Estimates, from a fitted model

Columns: ML-estimated band gap [eV]; ML-estimated bulk modulus K [gigapascals]
Bi3Si2O8Br is 3.7 63
Sn2Te3SiS is 1.0 23
Sc0.995Eu0.005AsO4 is 5.6 170
Tl3NbSe4 is 1.7 24
Ca1.5Sr0.5MnSi2O7 (P-421m) is 4.8 100
Ta2Zn2O7 is 4.0 140
SrLi2HfS4 is 3.3 46
KEuSe0.2S1.8 is 1.7 41
HfH2C2O6 is 5.0 42
Pr2Zn9As8 is 0.40 65
ScMo0.94Ir0.06F6 (#225) is 3.4 65
BiScTeO6 is 3.3 140
Pb0.65Ge0.35Se is 0.44 46
TeAl2S4 is 2.5 23
Yb2Te3 is 0.9 48
Cd12Hf17(B4O29)2 is 4.6 170
Ga2SbS4 is 2.3 24
Cu2Zn0.43Cd0.57SnS4 is 1.4 68
K2TeWO6 is 3.8 38
MoCl2O8 (#61) is 4.2 15
LaNb(PbO3)2 (#221) is 3.0 90
Na3Al0.95Ga0.05S3 is 3.8 30
Sr0.02Ca0.98INO2 (#62) is 3.5 30
CaMn7I12 is 3.5 19
Hg2Sn0.01Ge0.99Se4 is 1.2 39
KNd0.5Tb0.5Te2 is 2.1 29
As3PAl4 is 2.1 78
Se0.85O0.15 is 2.0 14
Sb5I0.75Cl0.25O7 is 2.7 32
P12Ru4Rh0.1Pd0.9 is 0.64 180
Gd0.34Tb0.66VO4 (#141) is 3.6 130
CuGa0.2In0.8Se2 is 1.1 58